Estimates, from a fitted model

# ML-estimated elastic constant c12 [GPa]; ML-estimated volume per atom [Å^3]; ML-estimated modulus of compression [gigapascals]; ML-estimated θ_D [kelvin]; ML-estimated fusion temperature [kelvins]
CaAg0.8Au0.2: 32.3, 26.5, 42, 193, 963
Nb3.58Si0.42: 132, 17.55, 180, 318, 2236
Ho2S7Zr2: 49.7, 21.4, 80, 314, 1792
Be1.95Pd0.05GeO4: 143, 9.40, 190, 743, 1906
Cu0.9977Ni0.0023 (Fm-3m): 125, 11.71, 140, 344, 1346
MnRhSe: 80, 16.92, 100, 238, 1287
FeGaNi2: 160, 11.93, 160, 324, 1361
TaB1.9008Zr0.0192: 139, 8.95, 330, 653, 3408
MgClF: 37.8, 16.23, 50, 425, 1158
CaFI: 17.7, 25.0, 24, 207, 1148
terbium ruthenate: 139, 11.97, 200, 475, 2017
Mn2.85Mg0.15Al2Si3O12: 116, 9.78, 180, 723, 1769
F31Hf6Na7: 24.1, 13.65, 45, 295, 959
B2CCo2Y: 144, 10.87, 190, 533, 1937
K2Na0.97Rb0.03Cl3: 9.6, 28.0, 20, 250, 916
Cl6CoCs4: 10.3, 34.4, 16, 148, 797